Task: estimate the ML-r²SCAN+U and HSE06 result for Fe2NaF6 in P4_2nm.
Answer: total (electronic + ionic) dielectric constant 7.2

Q: What does ML-r²SCAN, with HSE06's ε∞ give for AlFeY2O6 in P2_1/c?
A: The total (electronic + ionic) dielectric constant is 20.0.

Task: estimate the ML-r²SCAN result for terbium metaborate in Pca2_1.
Answer: total (electronic + ionic) dielectric constant 9.7

Task: estimate the ML-r²SCAN result for barium metaphosphate in P2_1/c.
Answer: total (electronic + ionic) dielectric constant 7.6

Q: What does ML-r²SCAN give for ZnSiN2 in Pna21?
A: The total (electronic + ionic) dielectric constant is 9.2.

Q: What does ML-r²SCAN give for barium zinc tantalum oxide in P6_3/mmc?
A: The total (electronic + ionic) dielectric constant is 29.2.

Task: estimate the ML-HSE06 result for WAc6O12 in R-3.
Answer: total (electronic + ionic) dielectric constant 24.4

Task: estimate the ML-r²SCAN result for Ir2Ca3H12 in P-3m1.
Answer: total (electronic + ionic) dielectric constant 11.4

Task: estimate the ML-r²SCAN and HSE06 result for CuIn8Al7O24 in P-6m2.
Answer: total (electronic + ionic) dielectric constant 12.7

Task: estimate the ML-r²SCAN and r²SCAN+rVV10 result for NdCsSe2 in R-3m.
Answer: total (electronic + ionic) dielectric constant 12.3

Task: estimate the ML-r²SCAN result for NaH2PO2 in C2/c.
Answer: total (electronic + ionic) dielectric constant 4.20

Q: What does ML-r²SCAN and HSE06 give for Cu2YSr2BO7 in Ima2?
A: The total (electronic + ionic) dielectric constant is 13.1.